Learned estimates of DFT results for real and hypothetical materials.

When monolayer α-In2Se3 (tetrahedral In down) on Pt3Sn(111) is calculated with ML-r2SCAN+rVV10, the unrelaxed W_sep is 0.49 J/m^2.

We ran ML-r2SCAN+rVV10 on monolayer MoSe2 on NiSi2(111) and found that its unrelaxed W_sep is 0.39 J/m^2.

We ran ML-r2SCAN+rVV10 on monolayer HfSe2 in contact with TiSe2 and found that its unrelaxed W_sep is 0.25 J/m^2.

When monolayer α-In2Se3 (octahedral In down) in contact with Co (0001) is calculated with ML-r2SCAN+rVV10, the unrelaxed W_sep is 2.21 J/m^2.